ML estimates for materials that may not exist:

When the strontium americium oxide Sr₆AmO₈ [Fm3̄m] is calculated with ML-r2SCAN shifted to the HSE06 gap, the ideal solar cell efficiency for a 0.5 μm thick absorber with direct absorption only is 3 %.